We used a machine-learned model to estimate what the named method would give for every value below; these are not calculations or measurements. Some random noise has been added.

For the pair stabilization energy (energy saved by combining two neutral defects into a neutral complex) for the nearest-neighbour configuration of C at a site normally held by O and the O_i defect in ZrSiO4 (I41/amd), the surrogate HSE06 value is 3.6 eV.
Using surrogate HSE06, we find that the neutral-pair binding energy for S substituting for O with the Cu-on-Al substitution as its nearest neighbour in θ-Al2O3 is 1.23 eV.
Checked the surrogate r2SCAN interface segregation energy (referenced to the dopant inside the semiconductor, negative if the best interface site attracts it) for the Al interstitial at the PdSi/Ge(001) interface (remark: an idealized interface) and got -3.12 eV.
For substitutional Cu directly beside substitutional Mn on the Si site in Si (Fd-3m), the pair binding energy (neutral charge states, negative if unbound) at the surrogate HSE06 level of theory is 0.8 eV.
Estimated energy of segregation (dopant at the optimal interface site minus dopant in the semiconductor) for a single Ge atom replacing Si located at the Si(111)/Hf3Si2 boundary (remark: an idealized interface) (surrogate r2SCAN): about 0.1 eV.
Note on Pb(001) on C40-type TaSi2(11-21) with 0.90 ML of C between them (remark: this method has passed no lab check, and failed one on pairs that react): work of separation after relaxation with surrogate r2SCAN+rVV10 is about 0.9 J/m².
We report the surrogate r2SCAN segregation energy (dopant energy at the best interface site minus that inside the semiconductor) for P on a host lattice site in the interfacial region of Er (hcp)/Si(110) (remark: an idealized interface) as -1.1 eV.
The surrogate r2SCAN value of the segregation energy (best interface site versus semiconductor bulk, negative values favour pile-up) for an interface between Ti3Ir (relaxed from COD 1537950) and Si(110) containing the Mo interstitial (remark: an idealized interface) is -2.14 eV.
For the solute segregation energy (energy with the dopant at its preferred interface site less that with it in the semiconductor) for interstitial Fe at the plane of contact between CoSi (FeSi type) and SiGe(110) (remark: an idealized interface), the surrogate r2SCAN value is -3.34 eV.
In this work, the defect-pair binding energy (all species neutral, positive for attraction) for an interstitial N atom with Cr at a site normally held by Si as its nearest neighbour in silicon at the surrogate HSE06 level is 2.08 eV.
Surrogate r2SCAN predicts the relaxed separation work (lower of the values for leaving the impurity on the film or on the substrate) for the Na(110)/tetragonal zirconia-type ZrO2(101) boundary decorated with B at a coverage of 2/3 ML (remark: not checked against measurements) to be 1.11 J/m².
Applied to an overlayer of Ru(0001) on Si-ended X1 oxyorthosilicate-type La2SiO5(010) with N at an areal density of 4.8 nm^-2 at the buried interface (remark: not checked against measurements), surrogate r2SCAN gives the relaxed work of separation as 0.70 J/m2.
This section concerns one vanadium atom in an interstitial position directly beside the S_i defect in hexagonal La2O3, whose binding energy (cost of moving the two defects far apart, all species neutral) in surrogate HSE06 is 5.1 eV.
For the Cu(111)-on-NiGe(011) (MnP structure) interface carrying Cl at a dose of 4.2e14 cm^-2 (remark: not checked against measurements), we find the surrogate r2SCAN relaxed work of separation (cost per unit area of detaching the film, with the impurity on the more favourable face) to be 0.91 J/m².
The surrogate HSE06 value of the neutral-pair binding energy (positive when the pair is more stable than its separate neutral parts) for the nearest-neighbour pair of substitutional H on the N site and Bi substituting for N in cubic BN is about 1.01 eV.
System: the nearest-neighbour pair of one Ru atom in place of a host Si atom and Mo at a site normally held by Si in Si (Fd-3m); functional: surrogate HSE06; binding energy (neutral pair relative to its separate neutral parts, positive if bound): 1.3 eV.
We report the surrogate HSE06 pair stabilization energy (energy saved by combining two neutral defects into a neutral complex) for a pair of adjacent defects in BN (F-43m) comprising F at an interstitial site and Co at an interstitial site as 4.7 eV.
